Surrogate-model predictions

Sn(100) on NaCl(001) (rock salt structure) / ML-estimated r²SCAN+rVV10 (remark: this method failed a lab check: a work of adhesion's change between two substrates) / work of separation: 0.28 J/m²
film of Fm-3m DyH2(110) on P2_1/c ZrO2(111) / ML-estimated r²SCAN+rVV10 (remark: this method failed a lab check: work of separation) / work of separation: 1.35 J/m²
film of R-3m PtCoO2(0001) on I4/mmm Ba2SnO4(001) / ML-estimated r²SCAN+rVV10 (remark: this method failed a lab check: work of separation) / work of separation: 1.34 J/m²
film of P2_13 FeSi(110) on P-3m1 MgI2(01-11) / ML-estimated r²SCAN+rVV10 / work of separation: 0.45 J/m²
film of P6_3/mmc WSe2(0001) on Fm-3m SrTe(100) / ML-estimated r²SCAN+rVV10 / work of separation: 0.31 J/m²
film of Fm-3m PbS(111) on C222_1 Y3TaO7(110) / ML-estimated r²SCAN+rVV10 / work of separation: 0.57 J/m²
I4/mmm NbPd3(001) on P63/mmc La(0001) / ML-estimated r²SCAN+rVV10 / work of separation: 3.04 J/m²
film of Cmcm Ca3VN3(010) on R-3m Ba3As2O8(0001) / ML-estimated r²SCAN+rVV10 / work of separation: 0.79 J/m²